Predictions of a model fitted to DFT for materials that may not exist (not calculations)

crystal	space group	theory	cohesive energy [eV/atom]
LaPtGa2	Pnma	ML-r2SCAN+rVV10	5.06
intermetallic CaMn₂Al₉	I4₁/amd, no. 141	ML-r2SCAN	3.59
PtSbS₂	R3̄m, no. 166	ML-r2SCAN	3.77
CrNi2O5	P-1	ML-r2SCAN+rVV10	4.96
Nb₄Sr₈OF₂	I4/mmm, no. 139	ML-r2SCAN+rVV10	4.23
intermetallic MgCu₂Zn₉	P6/mmm, no. 191	ML-r2SCAN	1.94
chromium zirconium nitride CrZr₂N₃	Immm, no. 71	ML-r2SCAN	6.43
intermetallic OsPd₃Zn₄	P4/mmm, no. 123	ML-r2SCAN	3.61
strontium zinc titanium nitride SrZnTi₂N₄	R3, no. 146	ML-r2SCAN	5.22
rhodium zirconium sulfide Rh₂ZrS₅	C2/m, no. 12	ML-r2SCAN	4.96
Na6Ag4Cd2In7PS20	I-4	ML-r2SCAN+rVV10	3.42
gallium titanium oxide Ga₅TiO₄	P6₃/mmc, no. 194	ML-r2SCAN	4.51
K4TaSi2Sb2Se10	Cmc21	ML-r2SCAN+rVV10	3.74
Si₇H₉CuCr₃N₅O₁₀	P2₁/m, no. 11	ML-r2SCAN+rVV10	5.13
intermetallic HfRh₄BaAl₂	P4/mmm, no. 123	ML-r2SCAN	5.50
Hf14MnTcO32	P1	ML-r2SCAN	7.47
niobium nickel germanide NbNiGe	P6₃/mmc, no. 194	ML-r2SCAN	5.43
intermetallic Y₂ScHfPd₄	P2/m, no. 10	ML-r2SCAN	5.24
niobium telluride Nb₅Te₂	C2/c, no. 15	ML-r2SCAN	5.46
titanium niobium gallium nitride TiNbGaN	P6̄m2, no. 187	ML-r2SCAN	5.76
WCr₂O₄Cl₄	I4₁/amd, no. 141	ML-r2SCAN+rVV10	4.87
intermetallic Sc₃Pd₃Bi₄	I4̄3d, no. 220	ML-r2SCAN	3.89
CeCu2Y	Fm-3m	ML-r2SCAN	4.12
Sc3TiTa4N8	R-3m	ML-r2SCAN	7.13
cerium chromium arsenide CeCr₂As₂	I4/mmm, no. 139	ML-r2SCAN	4.11
LaRb₂KH₆O₆	P1, no. 1	ML-r2SCAN	4.02
cobalt mercury aluminum oxide CoHg₃AlO₅	P6̄m2, no. 187	ML-r2SCAN+rVV10	3.83
lanthanum protactinium nickel silicide LaPaNi₂Si₂	P3̄m1, no. 164	ML-r2SCAN	5.60
intermetallic MnGaSn	P6₃/mmc, no. 194	ML-r2SCAN	3.09
Sr2MgP2	C2/m	ML-r2SCAN	3.60
In₄CdSb₄Se	R3m, no. 160	ML-r2SCAN	2.67
La2PtGeH	Amm2	ML-r2SCAN	5.00